# Neural-network predictions (not first-principles results)

When Rh$_{10}$Cr$_{2}$Al$_{10}$Sc (Cmmm, no. 65) is calculated with ML-DFT (r2SCAN), the abs. cross section per particle volume (small sphere in water, 700–1350 nm) is 5.16 μm²/μm³.
When Au$_{8}$Pd$_{4}$Y (I4/mmm, no. 139) is calculated with ML-DFT (r2SCAN), the abs. cross section per particle volume (small sphere in water, 700–1350 nm) is 5.50 μm²/μm³.
We ran ML-DFT (r2SCAN) on AgGa$_{4}$Zn$_{3}$Sc$_{2}$Dy$_{2}$ (P3m1, no. 156) and found that its abs. cross section per particle volume (small sphere in water, 700–1350 nm) is 4.41 μm²/μm³.
We ran ML-DFT (r2SCAN) on CaLaNi$_{3}$Ge$_{4}$Ru (P2$_{1}$/m, no. 11) and found that its abs. cross section per particle volume (small sphere in water, 700–1350 nm) is 5.94 μm²/μm³.
When Ca2Ir3CuSn4 (P-4m2) is calculated with ML-DFT (r2SCAN), the abs. cross section per particle volume (small sphere in water, 700–1350 nm) is 5.18 μm²/μm³.
We ran ML-DFT (r2SCAN) on Rh$_{12}$Zr$_{5}$Si$_{7}$ (P$\bar{4}$, no. 81) and found that its abs. cross section per particle volume (small sphere in water, 700–1350 nm) is 4.09 μm²/μm³.
When Ca$_{4}$OAs$_{2}$N (P$\bar{3}$m1, no. 164) is calculated with ML-DFT (r2SCAN), the abs. cross section per particle volume (small sphere in water, 700–1350 nm) is 9.5 μm²/μm³.
We ran ML-r2SCAN+rVV10 on InTaAsSe (P3m1, no. 156) and found that its abs. cross section per particle volume (small sphere in water, 700–1350 nm) is 7.37 μm²/μm³.
We ran ML-DFT (r2SCAN) on InY$_{2}$ (C2/m, no. 12) and found that its abs. cross section per particle volume (small sphere in water, 700–1350 nm) is 5.62 μm²/μm³.
We ran ML-DFT (r2SCAN) on AlPd$_{6}$Ba$_{2}$As (R$\bar{3}$m, no. 166) and found that its abs. cross section per particle volume (small sphere in water, 700–1350 nm) is 5.27 μm²/μm³.
We ran ML-DFT (r2SCAN) on Ga$_{4}$In$_{4}$Sr$_{3}$Ge$_{3}$P$_{3}$ (C2, no. 5) and found that its abs. cross section per particle volume (small sphere in water, 700–1350 nm) is 3.92 μm²/μm³.
When V$_{2}$CuO$_{4}$ (Fd$\bar{3}$m, no. 227) is calculated with ML-DFT (r2SCAN), the abs. cross section per particle volume (small sphere in water, 700–1350 nm) is 11.8 μm²/μm³.
When La6Zr2CuSi2Ir8 (I-42m) is calculated with ML-DFT (r2SCAN), the abs. cross section per particle volume (small sphere in water, 700–1350 nm) is 4.83 μm²/μm³.
When Ti$_{2}$B$_{2}$Mo$_{2}$Ru$_{2}$W$_{9}$ (P$\bar{1}$, no. 2) is calculated with ML-DFT (r2SCAN), the abs. cross section per particle volume (small sphere in water, 700–1350 nm) is 3.36 μm²/μm³.
We ran ML-DFT (r2SCAN) on LaB$_{6}$GeSi$_{3}$ (P$\bar{6}$m2, no. 187) and found that its abs. cross section per particle volume (small sphere in water, 700–1350 nm) is 5.52 μm²/μm³.
We ran ML-DFT (r2SCAN) on TbMgAu4Ga2 (R-3m) and found that its abs. cross section per particle volume (small sphere in water, 700–1350 nm) is 2.53 μm²/μm³.
When Pt$_{3}$Sc (R$\bar{3}$m, no. 166) is calculated with ML-DFT (r2SCAN), the abs. cross section per particle volume (small sphere in water, 700–1350 nm) is 4.27 μm²/μm³.
When MgY$_{3}$O (Cmmm, no. 65) is calculated with ML-r2SCAN+rVV10, the abs. cross section per particle volume (small sphere in water, 700–1350 nm) is 6.49 μm²/μm³.
We ran ML-DFT (r2SCAN) on Ta8Co6CuW4 (Pmc21) and found that its abs. cross section per particle volume (small sphere in water, 700–1350 nm) is 3.62 μm²/μm³.
When Pt$_{28}$Ga$_{4}$Cr$_{3}$Zn$_{8}$Mn$_{21}$ (C2, no. 5) is calculated with ML-DFT (r2SCAN), the abs. cross section per particle volume (small sphere in water, 700–1350 nm) is 4.23 μm²/μm³.
We ran ML-DFT (r2SCAN) on PNi$_{9}$Si$_{2}$ (P4/mmm, no. 123) and found that its abs. cross section per particle volume (small sphere in water, 700–1350 nm) is 2.60 μm²/μm³.
We ran ML-DFT (r2SCAN) on Sn$_{3}$ZnCa$_{4}$ (P4/mmm, no. 123) and found that its abs. cross section per particle volume (small sphere in water, 700–1350 nm) is 4.86 μm²/μm³.
We ran ML-DFT (r2SCAN) on SrV$_{12}$Ge$_{7}$PdPt (Pc, no. 7) and found that its abs. cross section per particle volume (small sphere in water, 700–1350 nm) is 4.09 μm²/μm³.
We ran ML-DFT (r2SCAN) on Au$_{2}$Pd$_{7}$Ag$_{10}$Ga$_{2}$Ca$_{4}$ (I4/mmm, no. 139) and found that its abs. cross section per particle volume (small sphere in water, 700–1350 nm) is 4.61 μm²/μm³.